Machine-learning estimates for possibly hypothetical materials

formula & symmetry & system & method & remark & result \\
\hline
Sc3Zn6CrGe10 & Cm & - & ML-r²SCAN & - & bulk elastic modulus 80 GPa \\
BF$_3$ & Pnnm, orthorhombic & - & ML-r²SCAN & - & low-frequency dielectric constant 3.62 \\
Mo$_3$Ag$_2$UK$_2$S$_{10}$ & Pm, monoclinic & - & ML-r²SCAN & - & high-frequency relative permittivity 8.00 \\
MnTlBr$_3$ (101) & Pnma, orthorhombic & from the bulk band edges & ML-HSE06 & - & valence band maximum below the vacuum level 6.75 eV \\
Ba$_{0.5}$Pb$_{0.5}$Hf$_{0.25}$Ti$_{0.75}$O$_3$/PbZr$_{0.5}$Sn$_{0.5}$O$_3$ heterostructure on PbHf$_{0.75}$Ti$_{0.25}$O$_3$(001) & - & - & an ML model of a dielectric-dependent hybrid+SOC & this method failed a lab check & E$_c$(PbZr$_{0.5}$Sn$_{0.5}$O$_3$) - E$_c$(Ba$_{0.5}$Pb$_{0.5}$Hf$_{0.25}$Ti$_{0.75}$O$_3$) 0.76 eV \\
IrCs & Pm$\bar{3}$m, cubic & - & ML-r²SCAN & without LO-TO splitting & maximum zone-center phonon frequency (no LO-TO splitting) 203 cm^-1 \\
ordered ZnSe$_{0.5}$S$_{0.5}$ & R3m, rhombohedral & interstitial hydrogen (H$_{\mathrm{i}}$), at the defect's most favorable μ limit & ML-r2SCAN with HSE06 band edges & further charges may be stable & defect formation enthalpy with the Fermi energy at midgap 2.07 eV \\
melt-quenched amorphous In$_{0.67}$Hf$_{0.33}$O$_{0.48}$N$_{0.79}$ & - & - & ML-r2SCAN+rVV10 & a learned potential made the glass & E$_{form}$ -1.43 eV/atom \\